{"formula": "rhombohedral aluminum carbide", "sg": "R-3m, no. 166", "case": "point defect Be_Al", "xc": "ML-HSE06 hybrid DFT", "remark": "further charges may be stable", "(−1/0) acceptor level above the valence band [eV]": 0.0}
{"formula": "tetragonal silver indium sulfide", "sg": "I-42d, no. 122", "case": "point defect Sn_In", "xc": "ML-DD-RSH-CAM", "remark": "further charges may be stable", "(−1/0) acceptor level above the valence band [eV]": 2.0}
{"formula": "Cu2MgSiSe3S", "sg": "Cm", "case": "Co on Mg's site", "xc": "ML-r2SCAN with HSE06 band edges", "remark": "further charges may be stable", "(−1/0) acceptor level above the valence band [eV]": 1.6}
{"formula": "cubic Hf15O32Si", "sg": "Im-3m, no. 229", "case": "point defect Hf_Si", "xc": "ML-HSE06 hybrid DFT", "remark": "further charges may be stable", "(−1/0) acceptor level above the valence band [eV]": 4.9}
{"formula": "Zn4Te3Se", "sg": "P-43m", "case": "Li on Zn's site", "xc": "ML-HSE06 hybrid DFT", "remark": "further charges may be stable", "(−1/0) acceptor level above the valence band [eV]": 0.1}
{"formula": "tetragonal strontium magnesium molybdate", "case": "point defect Mg_Mo", "xc": "ML-r2SCAN with HSE06 band edges", "remark": "further charges may be stable", "(−1/0) acceptor level above the valence band [eV]": 1.1}
{"formula": "orthorhombic As2InNa2Rb", "sg": "Cmce, no. 64", "case": "point defect V_As", "xc": "ML-HSE06 hybrid DFT", "remark": "further charges may be stable", "(−1/0) acceptor level above the valence band [eV]": 1.2}
{"formula": "triclinic Ca2GeO10Si2Ti", "sg": "P-1, no. 2", "case": "point defect Ga_Ge", "xc": "ML-r2SCAN with HSE06 band edges", "remark": "further charges may be stable", "(−1/0) acceptor level above the valence band [eV]": 1.3}
{"formula": "monoclinic Bi2MgO4", "sg": "C2/m, no. 12", "case": "point defect O_i", "xc": "ML-r2SCAN with HSE06 band edges", "remark": "further charges may be stable", "(−1/0) acceptor level above the valence band [eV]": 1.5}
{"formula": "tetragonal AlGaP2", "sg": "I-42d, no. 122", "case": "point defect Hg_P", "xc": "ML-HSE06 hybrid DFT", "remark": "further charges may be stable", "(−1/0) acceptor level above the valence band [eV]": 1.6}
{"formula": "orthorhombic N4Sr3W", "sg": "Pmn2_1, no. 31", "case": "point defect Ti_W", "xc": "ML-HSE06 hybrid DFT", "remark": "further charges may be stable", "(−1/0) acceptor level above the valence band [eV]": 1.1}
{"formula": "monoclinic lanthanum disilicate", "sg": "C2/m, no. 12", "case": "point defect F_O", "xc": "ML-r2SCAN with HSE06 band edges", "remark": "further charges may be stable", "(−1/0) acceptor level above the valence band [eV]": 5.5}
{"formula": "CdTe", "sg": "F-43m", "case": "Ge on Te's site", "xc": "ML-HSE06 hybrid DFT", "remark": "further charges may be stable", "(−1/0) acceptor level above the valence band [eV]": 0.8}
{"formula": "cubic palladium diphosphide", "sg": "Pa-3, no. 205", "case": "point defect Ge_P", "xc": "ML-DD-RSH-CAM", "remark": "further charges may be stable", "(−1/0) acceptor level above the valence band [eV]": 0.0}
{"formula": "tetragonal barium tritelluride", "sg": "P-42_1m, no. 113", "case": "point defect Sn_Te", "xc": "ML-HSE06 hybrid DFT", "remark": "further charges may be stable", "(−1/0) acceptor level above the valence band [eV]": 0.9}
{"formula": "Sr3GeS5", "sg": "P4/ncc", "case": "Ge vacancy", "xc": "ML-r2SCAN with HSE06 band edges", "remark": "further charges may be stable", "(−1/0) acceptor level above the valence band [eV]": 1.8}